ML estimates (not simulated directly).

Within ML-r2SCAN with HSE06 band edges, In incorporated on the Cd sublattice (InCd) in CsCdP<sub>3</sub>O<sub>9</sub> in Pnma (in the growth that favours it most) (remark: further charges may be stable) is found to have a defect formation enthalpy with the Fermi energy at midgap of -0.10 eV.

Interstitial O in Ba3Nb2O2(PO4)4 in P-1 (in the growth that favours it most) was studied in ML-r2SCAN with HSE06 band edges (remark: further charges may be stable), where its defect formation enthalpy with the Fermi energy at midgap equals 1.99 eV.

Within ML-r2SCAN with HSE06 band edges, In incorporated on the Ga sublattice (InGa) in Ga<sub>2</sub>AlN<sub>3</sub> in Imm2 (in the growth that favours it most) (remark: further charges may be stable) is found to have a defect formation enthalpy with the Fermi energy at midgap of 1.07 eV.

Within ML-r2SCAN with HSE06 band edges, F incorporated on the O sublattice (FO) in zinc orthotitanate in P4<sub>3</sub>22 (in the growth that favours it most) (remark: further charges may be stable) is found to have a defect formation enthalpy with the Fermi energy at midgap of -0.82 eV.

Within ML-r2SCAN+rVV10 with HSE06 band edges, N incorporated on the Te sublattice (NTe) in copper gallium telluride in I-42d (in the growth that favours it most) (remark: further charges may be stable) is found to have a defect formation enthalpy with the Fermi energy at midgap of 1.96 eV.

Within ML-r2SCAN+rVV10 with HSE06 band edges, Sn incorporated on the Te sublattice (SnTe) in MgCdTeSe in R3m (in the growth that favours it most) (remark: further charges may be stable) is found to have a defect formation enthalpy with the Fermi energy at midgap of 2.11 eV.

Within an ML model of the study of a defect (r2SCAN, against HSE06's band edges), Si incorporated on the P sublattice (SiP) in cadmium diphosphide in P4<sub>3</sub>2<sub>1</sub>2 (remark: further charges may be stable) is found to have a defect formation enthalpy at mid-gap E<sub>F</sub> under the growth conditions most favourable to the defect of 1.21 eV.

Within an ML model of the study of a defect (r2SCAN+rVV10, against HSE06's band edges, with one trapped carrier's self-interaction removed), Li incorporated on the Zn sublattice (LiZn) in ordered ZnTe<sub>0.5</sub>Se<sub>0.5</sub> in R3m (remark: further charges may be stable) is found to have a defect formation enthalpy at mid-gap E<sub>F</sub> under the growth conditions most favourable to the defect of -0.12 eV.